{"formula": "indium titanium nitride In2Ti5N3", "sg": "R-3m, No. 166", "case": "(01-12) facet", "xc": "ML-RPBE", "energy of oxygen adsorption with the revised Perdew–Burke–Ernzerhof (RPBE) functional [eV]": -1.67}
{"formula": "LaSrW2O8", "sg": "P-1", "case": "(100) surface", "xc": "ML-RPBE", "energy of hydrogen adsorption with the revised Perdew–Burke–Ernzerhof (RPBE) functional [eV]": 0.39}
{"formula": "Sc2Ni3 intermetallic", "sg": "Fdd2, No. 43", "case": "(101) facet", "xc": "ML-RPBE", "energy of hydrogen adsorption with the revised Perdew–Burke–Ernzerhof (RPBE) functional [eV]": -0.73}
{"formula": "gallium aluminum phosphide GaAl4P5", "sg": "Imm2, No. 44", "case": "(100) facet", "xc": "an ML model of the study of adsorption in HSE06 (starting from r2SCAN+rVV10's structures)", "E_ads(O) from HSE06 [eV]": 0.38}
{"formula": "Mg4PdGa intermetallic", "sg": "F-43m, No. 216", "case": "(110) facet", "xc": "ML-RPBE", "energy of carbon adsorption with the revised Perdew–Burke–Ernzerhof (RPBE) functional [eV]": 3.15}
{"formula": "zinc iron oxide ZnFeO3", "sg": "P6_3/mmc, No. 194", "case": "(11-20) facet", "xc": "ML-DFT-r2SCAN", "E_ad of H using r²SCAN [eV]": -1.63}
{"formula": "diniobium pentoxide (001) surface", "sg": "C2/c, No. 15", "xc": "ML-RPBE", "energy of hydrogen adsorption with the revised Perdew–Burke–Ernzerhof (RPBE) functional [eV]": 0.38}
{"formula": "CeAu4Zn2 intermetallic", "sg": "I4/mmm, No. 139", "case": "(110) facet", "xc": "ML-RPBE", "energy of hydrogen adsorption with the revised Perdew–Burke–Ernzerhof (RPBE) functional [eV]": 0.09}
{"formula": "HfRbNOF6 (11-20) surface", "sg": "P3m1, No. 156", "xc": "ML-RPBE", "energy of carbon adsorption with the revised Perdew–Burke–Ernzerhof (RPBE) functional [eV]": 4.80}
{"formula": "CoNiGa", "sg": "Pnma", "case": "(210) surface", "xc": "ML-DFT-r2SCAN", "E_ad of C using r²SCAN [eV]": 2.25}
{"formula": "Ti3Mn2AgGa6 intermetallic", "sg": "I4/mmm, No. 139", "case": "(116) facet", "xc": "ML-RPBE", "energy of hydrogen adsorption with the revised Perdew–Burke–Ernzerhof (RPBE) functional [eV]": -0.32}
{"formula": "KAu3Ca3 intermetallic", "sg": "Pmmn, No. 59", "case": "(001) facet", "xc": "ML-RPBE", "energy of adsorption of OOH (GGA-RPBE) [eV]": 2.07}
{"formula": "titanium zirconium nitride TiZr2N4", "sg": "Cmcm, No. 63", "case": "(021) facet", "xc": "ML-RPBE", "energy of oxygen adsorption with the revised Perdew–Burke–Ernzerhof (RPBE) functional [eV]": 0.40}
{"formula": "ZnBi2Se4", "sg": "R-3m", "case": "(0001) surface", "xc": "an ML model of the study of adsorption in HSE06 (starting from r2SCAN's structures)", "E_ads(O) from HSE06 [eV]": 2.57}
{"formula": "AlCoGa6 intermetallic", "sg": "Cmmm, No. 65", "case": "(130) facet", "xc": "ML-DFT-r2SCAN", "E_ad of O using r²SCAN [eV]": -1.14}
{"formula": "Bi2Fe2La4Sb2N (010) surface", "sg": "Cmm2, No. 35", "xc": "an ML model of the study of adsorption in HSE06+D4 (starting from r2SCAN's structures)", "adsorption energy ΔE_O calculated with HSE06+D4 [eV]": -1.13}